Within ML-r2SCAN meta-GGA, silicon magnesium oxynitride glass (Mg/(Si+Mg) = 0.36, N/(N+O) = 0.18) (remark: a learned potential made the glass) is found to have an estimated Eg including tail states of 3.6 eV.
Mn9Ni8Ag3Bi4 in P6/mmm was studied in ML-r2SCAN meta-GGA, where its modulus of rigidity (G) equals 36 GPa.
Within ML-HSE06 + spin-orbit coupling, the junction between GaSb0.8125As0.1875 and InP, strained to InAs (110) (remark: this method failed a lab check) is found to have an Ec(InP) - Ec(GaAs0.1875Sb0.8125) of -0.4 eV.
Within ML-HSE06 on a learned potential's paths, O migration by the vacancy mechanism in Sr3Sc2O6 in I4/mmm (charge: -2, path: the easiest) is found to have a migration energy barrier of 0.6 eV.
monolayer InSe on Zn(0001) was studied in ML-r2SCAN+rVV10 with HSE06 band edges (remark: this method failed a lab check), where its n-type Schottky barrier height equals 0.2 eV.
Within ML-DFT (PBEsol), Zr2AlB2 in P-6m2 is found to have a bulk resistivity at room temperature of 17 μΩ-cm.
Within an ML model of a learned potential, amorphous Si43Sc24Y23Sr10 oxide is found to have a mass density (ρ) of 3.6 g/cm³.
a (012)-oriented Sr21InFeO24 surface in P-1 was studied in ML-r2SCAN meta-GGA, where its surface formation energy equals 0.7 J/m².
Within ML-r2SCAN meta-GGA, Ca3MgNp2N6 in C2/m (remark: without LO-TO splitting) is found to have a highest phonon wavenumber at q = 0 (without LO–TO splitting) of 611 cm⁻¹.
Tc2BeSi in Fm-3m was studied in ML-r2SCAN meta-GGA, where its compression modulus equals 260 GPa.
Within ML-r2SCAN meta-GGA, Lu2Zr2O7 in Pban is found to have a direction-averaged coefficient of linear thermal expansion (CLTE) at 300 K of 9 ppm/°C.
TlInW2O8 in P-3m1 was studied in ML-r2SCAN meta-GGA, where its electron effective mass m* equals 2.7 m_0.
Al2O3 covered by Ag3Pt, with 7 O/nm² at the interface was studied in ML-r2SCAN meta-GGA (remark: a learned potential made the glass; this method failed a lab check), where its effective work function equals 6.2 eV.
Within ML-r2SCAN meta-GGA, K3Rb9Ba6Li6Cu14 in Cm is found to have a modulus of rigidity (G) of 4.8 GPa.
Within an ML model of the study of a defect (r2SCAN, against HSE06's band edges), the Fe interstitial (Fe_i) in SrCa2O3 in P-3m1 (remark: further charges may be stable) is found to have an energy of formation of the defect with the Fermi energy at the gap centre, in the growth limit that favours it of 3.8 eV.
Within ML-r2SCAN meta-GGA, Ca3MgSc4O10 in P3 is found to have an electron effective mass m* of 1.6 m_0.
CuS2 on AlSb(001) was studied in ML-r2SCAN with HSE06 band edges (remark: this method failed a lab check), where its n-type Schottky barrier height equals 0.9 eV.
Within ML-r2SCAN meta-GGA, SiO2 covered by CrGa (remark: a learned potential made the glass) is found to have a work of adhesion Wad for rigid separation of 0.1 J/m².
Within ML-DFT (PBEsol), a (121)-oriented NaMn5P3 surface in Pnma is found to have a work function of 4.0 eV.
Within ML-r2SCAN meta-GGA, a (01-12)-oriented ScMnN2 surface in R-3m is found to have a work function of 3.5 eV.
Within ML-r2SCAN meta-GGA, aluminum silicon tantalum oxynitride glass (Si/(Al+Si+Ta) = 0.27, Ta/(Al+Si+Ta) = 0.24, N/(N+O) = 0.07) (remark: a learned potential made the glass) is found to have an estimated Eg including tail states of 3.3 eV.
Zn4Ga2O7 in P63/mmc was studied in ML-r2SCAN meta-GGA, where its optical permittivity ε_opt equals 4.0.
Within ML-r2SCAN+rVV10, Al4GeSiTe2 in P3m1 is found to have an electron effective mass m* of 0.4 m_0.
Within ML-r2SCAN meta-GGA, Pd2Ge on SiGe(001) is found to have an interface energy E_int of 0.7 J/m².